Approximate values: calculated results with some random noise added.

Method: approximate r2SCAN+rVV10 with HSE06 band edges; property: n-type SBH; structure: a tetragonal ZrH₂(101) contact on rhombohedral BaTiF₆(112̄0) (remark: this method failed a lab check: a barrier's change between two metals on one substrate); value: 1.00 eV.
Approximate r2SCAN meta-GGA puts the highest transition-state energy among solute hops for the Be–vacancy pair moving on the La sublattice in hexagonal La₂O₃ (4- charge state) (remark: The guest and the vacancy have formal charges of one sign, so they may repel, and be kept together only by the definition) at 0.67 eV.
Next is the interface of CdSe₀.₁₂₅S₀.₈₇₅ with Hg₀.₆₈₇₅Zn₀.₃₁₂₅S₀.₆₈₇₅Te₀.₃₁₂₅, (001) orientation, at the in-plane lattice constant of InP, where approximate HSE06 with spin–orbit coupling puts the CBO (second layer relative to the first layer) at about -0.35 eV.
Density functional theory with approximate r2SCAN meta-GGA puts the 3D migration energy E_m (upper bound) for interstitial W diffusion in hexagonal La₂O₃ (6+ charge state) at about 3.2 eV.
The approximate HSE06 hybrid DFT number for the (2+/1+) level's depth below the conduction band minimum of As_In in zinc-blende InP is about 0.27 eV.
We consider Oᵢ in bixbyite In₂O₃, for which the approximate HSE06 hybrid DFT metastable (1-/2-) level relative to the valence band maximum is about 1.7 eV.
Q: What is the approximate HSE06 hybrid DFT (0/2-) level's depth below the conduction band minimum for the (v_Ga + Al_Ga) complex in ZnGaInO₄ (P2/m, atomically ordered alloy) (remark: the host may rearrange around Al_Ga–v_Ga(0); Al_Ga–v_Ga can rearrange into a lower defect)? A: about 0.8 eV.
The (1-/3-) level relative to the valence band maximum obtained with approximate r2SCAN meta-GGA for the (Hᵢ + Sr_Zr) complex in m-ZrO₂ is about 3.41 eV.
With exchange and correlation described by approximate HSE06 hybrid DFT, the pairing energy (Fermi level at the host's own trapped hole's level, positive if bound) for the (Si_Hf + S_O) complex in monoclinic HfO₂ (P2₁/c) (remark: the host may rearrange around S_O–Si_Hf(+8); S_O–Si_Hf(+8) may not be converged; S_O(+8) may not be converged; a level of S_O–Si_Hf may be missing) is about 2.37 eV.
